Machine-learning estimates, not calculations

ML-estimated r²SCAN+rVV10 predicts that P63/mmc Sr(10-11) on Fm-3m TbAs(100) has an interfacial work of separation of 1.37 J/m^2.